About these data: all values are estimated by a machine-learned model of the named method and are neither calculated nor measured. Some random noise has been added.

Estimated r²SCAN puts the segregation energy (minimum dopant energy over interface sites minus its energy within the semiconductor) for one Se atom in place of a host Si atom at the interface of Si(100) with an overlayer of Ti₂Cu₃ (remark: an idealized interface) at -2.59 eV.
The table lists the estimated r²SCAN interface segregation energy (referenced to the dopant inside the semiconductor, negative if the best interface site attracts it) for Sn occupying one Si site placed at the TaS₂-on-Si(100) interface (remark: an idealized interface) as about -0.4 eV.
If you need the interfacial dopant segregation energy for interstitial Fe at the ZrGe/Ge(100) interface (remark: an idealized interface), estimated r²SCAN gives -3.3 eV.
Q: What is the estimated r²SCAN interfacial dopant segregation energy for the Nb interstitial where Pt₂Ge (Fe2P type) meets Ge(111) (remark: an idealized interface)? A: -2.5 eV.
The table lists the estimated r²SCAN segregation energy for a single Zn interstitial placed at the Nb (bcc)-on-Si(110) interface (remark: an idealized interface) as -1.91 eV.
With estimated r²SCAN, the segregation energy (negative when the best interface site is more stable than a site inside the semiconductor) for the Mn_i defect at the interface of a-ErLaO₃ on Si(100) (remark: an idealized interface; a learned potential made the glass) is -2.2 eV.
When the Er₅Si₃/SiGe(100) heterointerface hosting the Sc interstitial (remark: an idealized interface) is treated with estimated r²SCAN, the minimum segregation energy (interface minus semiconductor interior, at the most favourable site) is about -3.2 eV.
Question: For In at a site normally held by Si at the interface between VGe₂ and Si(100) (remark: an idealized interface), what is the energy of segregation (dopant at the optimal interface site minus dopant in the semiconductor) in estimated r²SCAN? Answer: about -1.73 eV.
When the Pd_i defect at the interface that Si(100) forms with WNi₄ (remark: an idealized interface) is treated with estimated r²SCAN, the best-site segregation energy is -1.9 eV.
With estimated r²SCAN, the minimum segregation energy (interface minus semiconductor interior, at the most favourable site) for In on the Si sublattice at the junction of Ta₂Si (CuAl2 type) and SiGe(100) (remark: an idealized interface) is about -0.4 eV.
Estimated r²SCAN puts the bulk-to-interface segregation energy for Sn on a host lattice site placed at the NbGe₂ (CrSi2 type)-on-Si(111) interface (remark: an idealized interface) at -0.8 eV.
The table lists the estimated r²SCAN bulk-to-interface segregation energy for interstitial Nb at the junction of Hf₂Ga (relaxed from COD 1524524) and SiGe(100) (remark: an idealized interface) as about -2.99 eV.
The best-site segregation energy that estimated r²SCAN assigns to the B interstitial at the interface of GdSi on Ge(110) (remark: an idealized interface) is -3.34 eV.
For an interstitial Na atom at the plane of contact between LaGe (relaxed from COD 7222537) and Si(100) (remark: an idealized interface), we find the estimated r²SCAN segregation energy per dopant atom to be -0.6 eV.
Our estimated r²SCAN estimate of the dopant segregation energy (best interface site relative to the semiconductor interior, negative if the interface is preferred) for Cu at an interstitial site at the plane of contact between Er₅Si₃ and Si(111) (remark: an idealized interface) is -2.3 eV.
The table lists the estimated r²SCAN best-site segregation energy for an extra Sc atom between lattice sites where MoN meets Si(100) (remark: an idealized interface) as -2.4 eV.
The value we adopt for the estimated r²SCAN minimum segregation energy (interface minus semiconductor interior, at the most favourable site) of Be on a host lattice site at the interface of Al on Ge(111) (remark: an idealized interface) is about -0.52 eV.
In estimated r²SCAN, the interface segregation energy (referenced to the dopant inside the semiconductor, negative if the best interface site attracts it) associated with B occupying one Si site sitting between the ZrGe film and the Si(111) surface (remark: an idealized interface) is -0.98 eV.
